ML-r²SCAN+rVV10 gives melt-quenched amorphous (HfO2)0.84(TiO2)0.16 (remark: a learned potential made the glass) a mass density of 8.71 g cm⁻³.

ML-r2SCAN meta-GGA gives a-Co62Zr19B19 (at.%) (remark: a learned potential made the glass) a mass density of 7.86 g cm⁻³.

ML-r²SCAN+rVV10 predicts that melt-quenched amorphous Ga11As27Te62 (at.%) (remark: a learned potential made the glass) has a mass density of 5.40 g cm⁻³.

ML-r2SCAN meta-GGA gives a-Co49Fe37Nb14 (at.%) (remark: a learned potential made the glass) a mass density of 8.45 g cm⁻³.

ML-r²SCAN+rVV10 gives amorphous Hf82Si18 oxide (remark: a learned potential made the glass) a mass density of 8.17 g cm⁻³.

ML-r²SCAN+rVV10 gives melt-quenched amorphous (SiO2)0.44(B2O3)0.19(BaO)0.369 (remark: a learned potential made the glass) a mass density of 3.57 g cm⁻³.

ML-r2SCAN meta-GGA predicts that a-Co43Fe21Ta20Ni16 (at.%) (remark: a learned potential made the glass) has a mass density of 11.07 g cm⁻³.

ML-r²SCAN+rVV10 predicts that amorphous Ga59Ge22Sc19 oxide (remark: a learned potential made the glass) has a mass density of 4.77 g cm⁻³.

ML-r²SCAN+rVV10 gives melt-quenched amorphous Ga59Ta15Se26 (at.%) (remark: a learned potential made the glass) a mass density of 7.00 g cm⁻³.

ML-r²SCAN+rVV10 gives melt-quenched amorphous Ge51P12S37 (at.%) (remark: a learned potential made the glass) a mass density of 3.82 g cm⁻³.

ML-r²SCAN+rVV10 predicts that melt-quenched amorphous (In2O3)0.548(ZnO)0.413(Ga2O3)0.04 (remark: a learned potential made the glass) has a mass density of 6.57 g cm⁻³.

ML-r2SCAN meta-GGA gives a-Ni58W17P25 (at.%) (remark: a learned potential made the glass) a mass density of 10.21 g cm⁻³.

ML-r²SCAN+rVV10 gives amorphous Sc59La41 oxide (remark: a learned potential made the glass) a mass density of 5.08 g cm⁻³.

ML-r2SCAN meta-GGA gives a-W77Pd13Co10 (at.%) (remark: a learned potential made the glass) a mass density of 16.65 g cm⁻³.

ML-r²SCAN+rVV10 gives amorphous Hf63La31Ti6 oxide (remark: a learned potential made the glass) a mass density of 8.05 g cm⁻³.

ML-r²SCAN+rVV10 predicts that amorphous Nb50Mg33Ta10Zr7 oxide (remark: a learned potential made the glass) has a mass density of 4.84 g cm⁻³.

ML-r²SCAN+rVV10 gives melt-quenched amorphous (In2O3)0.527(MgO)0.351(GeO2)0.122 (remark: a learned potential made the glass) a mass density of 6.05 g cm⁻³.

ML-r²SCAN+rVV10 gives melt-quenched amorphous (In2O3)0.326(ZnO)0.403(ZrO2)0.208(Ga2O3)0.062 (remark: a learned potential made the glass) a mass density of 6.19 g cm⁻³.

ML-r²SCAN+rVV10 gives melt-quenched amorphous Si0.7Y0.24Mg0.06O0.872N0.632 (remark: a learned potential made the glass) a mass density of 3.46 g cm⁻³.

ML-r²SCAN+rVV10 gives amorphous Sn41Zn34B25 oxide (remark: a learned potential made the glass) a mass density of 5.45 g cm⁻³.

ML-r²SCAN+rVV10 predicts that melt-quenched amorphous (Nb2O5)0.237(PbO)0.462(TeO2)0.256(Bi2O3)0.045 (remark: a learned potential made the glass) has a mass density of 6.35 g cm⁻³.

ML-r²SCAN+rVV10 predicts that melt-quenched amorphous Ga18In6As15Se61 (at.%) (remark: a learned potential made the glass) has a mass density of 4.70 g cm⁻³.

ML-r²SCAN+rVV10 predicts that melt-quenched amorphous Sn9Te31Se60 (at.%) (remark: a learned potential made the glass) has a mass density of 5.00 g cm⁻³.

ML-r2SCAN meta-GGA gives amorphous Ca59Ti30La11 (remark: a learned potential made the glass) a mass density of 2.51 g cm⁻³.

ML-r²SCAN+rVV10 predicts that amorphous Ba51Co39Al10 oxynitride with 19% N (remark: a learned potential made the glass) has a mass density of 5.25 g cm⁻³.

ML-r²SCAN+rVV10 predicts that melt-quenched amorphous Zr0.64Al0.17Hf0.14La0.05O1.398N0.328 (remark: a learned potential made the glass) has a mass density of 5.89 g cm⁻³.

ML-r²SCAN+rVV10 predicts that melt-quenched amorphous Hf0.81Ge0.14Si0.05O1.217N0.522 (remark: a learned potential made the glass) has a mass density of 8.85 g cm⁻³.

ML-r2SCAN meta-GGA predicts that a-Y70Ni23La7 (at.%) (remark: a learned potential made the glass) has a mass density of 5.16 g cm⁻³.

ML-r²SCAN+rVV10 predicts that melt-quenched amorphous (SnO2)0.393(SiO2)0.347(In2O3)0.156(HfO2)0.104 (remark: a learned potential made the glass) has a mass density of 5.64 g cm⁻³.

ML-r²SCAN+rVV10 gives melt-quenched amorphous (GeO2)0.86(SnO2)0.14 (remark: a learned potential made the glass) a mass density of 3.99 g cm⁻³.

ML-r²SCAN+rVV10 gives amorphous Ta88O12 oxide (remark: a learned potential made the glass) a mass density of 7.28 g cm⁻³.

ML-r²SCAN+rVV10 predicts that melt-quenched amorphous (ZnO)0.555(MgO)0.289(In2O3)0.11(Ga2O3)0.046 (remark: a learned potential made the glass) has a mass density of 5.26 g cm⁻³.